Machine-learning estimates, not calculations

## P63/mmc Ta4AlC3(0001) on I4/mcm W5Si3(101)
ML-predicted r2SCAN+rVV10 results
work of separation per unit area: 4.77 J/m^2

## Pm-3m Ni3Si(111) on Immm K2PtS2(001)
ML-predicted r2SCAN+rVV10 results
remark: this method failed a lab check: work of separation
work of separation per unit area: 0.57 J/m^2

## CoGe₂(111) (Cmce)/ScF₃(110) (Pm3̄m) junction
ML-predicted r2SCAN+rVV10 results
remark: this method failed a lab check: work of separation
work of separation per unit area: 0.31 J/m^2

## orthorhombic perovskite-structured YAlO₃(010)/RuAl(110) interface
ML-predicted r2SCAN+rVV10 results
remark: this method failed a lab check: a work of adhesion's change between two substrates
interface separation energy: 2.36 J/m^2

## MoSi₂(110) (I4/mmm)/Mo₃Si(111) (Pm3̄n) junction
ML-predicted r2SCAN+rVV10 results
work of separation per unit area: 4.13 J/m^2

## Mo₂C(010) (Pbcn)/Sn(100) (I4₁/amd) junction
ML-predicted r2SCAN+rVV10 results
work of separation per unit area: 2.69 J/m^2

## Ti₂GaN(101̄0) (P6₃/mmc)/CoPt(001) (P4/mmm) junction
ML-predicted r2SCAN+rVV10 results
work of separation per unit area: 2.96 J/m^2

## V₃Sn(100) (Pm3̄n)/Cu₂ZnSnS₄(100) (I4̄) junction
ML-predicted r2SCAN+rVV10 results
remark: this method failed a lab check: work of separation
work of separation per unit area: 2.62 J/m^2

## Al(111) (Fm3̄m)/ScF₃(110) (Pm3̄m) junction
ML-predicted r2SCAN+rVV10 results
remark: this method failed a lab check: work of separation
work of separation per unit area: 0.33 J/m^2

## Pmmn Cu3Sn(001) on C2/m Al2O3(100)
ML-predicted r2SCAN+rVV10 results
remark: this method failed a lab check: work of separation
work of separation per unit area: 0.41 J/m^2

## IrF₃(011̄2) (R3̄c)/InNbO₄(010) (P2/c) junction
ML-predicted r2SCAN+rVV10 results
work of separation per unit area: 1.67 J/m^2

## Al(111) (Fm3̄m)/MoSi₂(001) (I4/mmm) junction
ML-predicted r2SCAN+rVV10 results
work of separation per unit area: 2.24 J/m^2

## P4/mmm NbIr(110) on Pm-3m Ni3Si(100)
ML-predicted r2SCAN+rVV10 results
work of separation per unit area: 5.36 J/m^2

## LaN(100) (Fm3̄m)/CuSbS₂(001) (Pnma) junction
ML-predicted r2SCAN+rVV10 results
work of separation per unit area: 1.12 J/m^2

## Ir₃Ge₇(100) (Im3̄m)/HfN(100) (Fm3̄m) junction
ML-predicted r2SCAN+rVV10 results
work of separation per unit area: 2.2 J/m^2

## zircon-structured HfSiO₄(101)/Zn(0001) interface
ML-predicted r2SCAN+rVV10 results
remark: this method failed a lab check: a work of adhesion's change between two substrates
interface separation energy: 0.88 J/m^2

## BiOBr(001) (P4/nmm)/RbN₃(001) (I4/mcm) junction
ML-predicted r2SCAN+rVV10 results
work of separation per unit area: 0.23 J/m^2

## RuO₂(110) (P4₂/mnm)/NdZn(111) (Pm3̄m) junction
ML-predicted r2SCAN+rVV10 results
work of separation per unit area: 4.11 J/m^2

## Ccce AuSn4(001) on Im-3m Na(110)
ML-predicted r2SCAN+rVV10 results
work of separation per unit area: 1.14 J/m^2

## Ta₃N₅(110) (Cmcm)/BiO₂(100) (C2/c) junction
ML-predicted r2SCAN+rVV10 results
work of separation per unit area: 1.11 J/m^2

## wurtzite-structured BeO(112̄0)/K(110) interface
ML-predicted r2SCAN+rVV10 results
remark: this method failed a lab check: a work of adhesion's change between two substrates
interface separation energy: 0.4 J/m^2

## NiSi₂(110) (Fm3̄m)/Rb₂HgO₂(001) (I4/mmm) junction
ML-predicted r2SCAN+rVV10 results
remark: this method failed a lab check: work of separation
work of separation per unit area: 0.35 J/m^2

## Ag(100) (Fm3̄m)/NbRu(101) (P4/mmm) junction
ML-predicted r2SCAN+rVV10 results
work of separation per unit area: 2.83 J/m^2

## HfSi(001) (Pnma)/AlF₃(101̄4) (R3̄c) junction
ML-predicted r2SCAN+rVV10 results
remark: this method failed a lab check: work of separation
work of separation per unit area: 0.73 J/m^2

## Ni(111) (Fm3̄m)/NiS(101̄1) (R3m) junction
ML-predicted r2SCAN+rVV10 results
work of separation per unit area: 2.6 J/m^2

## TiC(100) (Fm3̄m)/Bi₂Te₂Se(0001) (R3̄m) junction
ML-predicted r2SCAN+rVV10 results
remark: this method failed a lab check: work of separation
work of separation per unit area: 0.42 J/m^2

## MgAu(111) (Pm3̄m)/CaF₂(111) (Fm3̄m) junction
ML-predicted r2SCAN+rVV10 results
remark: this method failed a lab check: work of separation
work of separation per unit area: 0.6 J/m^2

## Ir(100) (Fm3̄m)/ZrTe₂(0001) (P3̄m1) junction
ML-predicted r2SCAN+rVV10 results
work of separation per unit area: 1.75 J/m^2

## CrN(100) (Fm3̄m)/TaBO₄(110) (I4₁/amd) junction
ML-predicted r2SCAN+rVV10 results
work of separation per unit area: 1.2 J/m^2

## IrO₂(100) (P4₂/mnm)/LuVO₄(100) (I4₁/amd) junction
ML-predicted r2SCAN+rVV10 results
remark: this method failed a lab check: work of separation
work of separation per unit area: 1.01 J/m^2

## CoGa(110) (Pm3̄m)/MoS₂(0001) (R3m) junction
ML-predicted r2SCAN+rVV10 results
remark: this method failed a lab check: work of separation
work of separation per unit area: 0.73 J/m^2

## Cu₃Al(021) (Pmmn)/Zr(101̄0) (P6₃/mmc) junction
ML-predicted r2SCAN+rVV10 results
work of separation per unit area: 3.32 J/m^2